Provenance: each value below was estimated by a machine-learned model emulating the named method, and none was calculated or measured. Some random noise has been added.

The ML-estimated r2SCAN value of the interfacial segregation energy for the Fe_i defect at the amorphous TiZrO4/Ge(001) interface (remark: an idealized interface; a learned potential made the glass) is about -1.4 eV.
For the segregation energy of B at an interstitial site at the boundary between Ge(001) and a film of HfGe2 (remark: an idealized interface), ML-estimated r2SCAN yields -3.6 eV.
Applied to the Sn-on-Si substitution at the interface of Pd on Si(001) (remark: an idealized interface), ML-estimated r2SCAN gives the segregation energy (minimum dopant energy over interface sites minus its energy within the semiconductor) as -0.5 eV.
In the case of the Na interstitial sitting between the ScPd2Ga (relaxed from COD 1523491) film and the Si(001) surface (remark: an idealized interface), the best-site segregation energy (interface minus semiconductor interior) from ML-estimated r2SCAN is about -1.3 eV.
ML-estimated r2SCAN puts the bulk-to-interface transfer energy (dopant energy at the best interface site minus that in the semiconductor) for Cu at an interstitial site sitting between the BaSi film and the Si(001) surface (remark: an idealized interface) at -1.49 eV.
The value we adopt for the ML-estimated r2SCAN segregation energy per atom (most stable interface position minus a position inside the semiconductor) of interstitial Mn at the interface between NiSi2 and Ge(110) (remark: an idealized interface) is -3.7 eV.
The ML-estimated r2SCAN value of the interfacial segregation energy for one Zn atom in an interstitial position at the VSi2/Si(110) interface (remark: an idealized interface) is -1.8 eV.
ML-estimated r2SCAN | Ni at an interstitial site at the junction of Cd and Si(111) (remark: an idealized interface) | segregation energy (dopant energy at the best interface site minus that inside the semiconductor) | about -1.27 eV
ML-estimated r2SCAN | a single S atom replacing Si at an interface site in the IrSn/Si(001) stack (remark: an idealized interface) | best-site segregation energy | -1.3 eV
Using ML-estimated r2SCAN, we find that the solute segregation energy (energy with the dopant at its preferred interface site less that with it in the semiconductor) for YAs (rock salt) on SiGe(001) with an interstitial Al atom at the interface (remark: an idealized interface) is -1.8 eV.
